* Pt3Sn(111) on PbF2(110) (fluorite structure): ML-r2SCAN+rVV10 (remark: this method failed a lab check) interface separation energy 0.58 J m-2
* RuAl(110) on B-terminated AlB2(10−14) (aluminium diboride structure): ML-r2SCAN+rVV10 (remark: this method failed a lab check) interface separation energy 3.62 J m-2
* Ca(001) on W-terminated W2B(001) (CuAl2 structure): ML-r2SCAN+rVV10 (remark: this method failed a lab check) interface separation energy 2.15 J m-2
* K(110) on Ni2Si(210) (Co2Si structure): ML-r2SCAN+rVV10 (remark: this method failed a lab check) interface separation energy 1.30 J m-2
* Tl(0001) on MgO(110) (rock salt structure): ML-r2SCAN+rVV10 (remark: this method failed a lab check) interface separation energy 0.88 J m-2
* Re(0001) on LiCl(001) (rock salt structure): ML-r2SCAN+rVV10 (remark: this method failed a lab check) interface separation energy 0.45 J m-2
* CuPd(110) on LaPO4(001) (monazite structure): ML-r2SCAN+rVV10 (remark: this method failed a lab check) interface separation energy 0.84 J m-2
* Fe(110) on Ti-terminated Ti2AlN(0001) (211 MAX structure): ML-r2SCAN+rVV10 (remark: this method failed a lab check) interface separation energy 5.16 J m-2
* Rh(111) on VB(111) (CrB structure): ML-r2SCAN+rVV10 (remark: this method failed a lab check) interface separation energy 5.27 J m-2
* Rh(001) on TiSi(210) (FeB structure): ML-r2SCAN+rVV10 (remark: this method failed a lab check) interface separation energy 5.07 J m-2
* NiAl(110) on TiAl-terminated Ti3AlC(001) (antiperovskite structure): ML-r2SCAN+rVV10 (remark: this method failed a lab check) interface separation energy 2.93 J m-2
* Sr(001) on CaCO3(10−14) (calcite structure): ML-r2SCAN+rVV10 (remark: this method failed a lab check) interface separation energy 0.57 J m-2
* Sn(100) on MoO3(100) (molybdite structure): ML-r2SCAN+rVV10 (remark: this method failed a lab check) interface separation energy 0.57 J m-2
* Pd(001) on PtCoO2(01−12) (delafossite structure): ML-r2SCAN+rVV10 (remark: this method failed a lab check) interface separation energy 2.38 J m-2
* Ti(0001) on YF3(001) (β-YF3 structure): ML-r2SCAN+rVV10 (remark: this method failed a lab check) interface separation energy 1.39 J m-2
* Zn(0001) on HfSiO4(100) (zircon structure): ML-r2SCAN+rVV10 (remark: this method failed a lab check) interface separation energy 0.52 J m-2
* Fe(110) on LiF(110) (rock salt structure): ML-r2SCAN+rVV10 (remark: this method failed a lab check) interface separation energy 0.72 J m-2
* Li(110) on B-terminated MgB2(10−14) (aluminium diboride structure): ML-r2SCAN+rVV10 (remark: this method failed a lab check) interface separation energy 1.86 J m-2
* Os(0001) on SrVO3(110) (cubic perovskite structure): ML-r2SCAN+rVV10 (remark: this method failed a lab check) interface separation energy 1.55 J m-2
* CuZn(110) on SiO2(001) (α-cristobalite structure): ML-r2SCAN+rVV10 (remark: this method failed a lab check) interface separation energy 1.56 J m-2
* Be(0001) on LaScO3(010) (orthorhombic perovskite structure): ML-r2SCAN+rVV10 (remark: this method failed a lab check) interface separation energy 1.45 J m-2
* CuPd(110) on CdF2(110) (fluorite structure): ML-r2SCAN+rVV10 (remark: this method failed a lab check) interface separation energy 1.11 J m-2
* CuZn(110) on Ta2C(01−11) (anti-CdI2 structure): ML-r2SCAN+rVV10 (remark: this method failed a lab check) interface separation energy 3.07 J m-2
* Ni(111) on HfN(001) (rock salt structure): ML-r2SCAN+rVV10 (remark: this method failed a lab check) interface separation energy 3.69 J m-2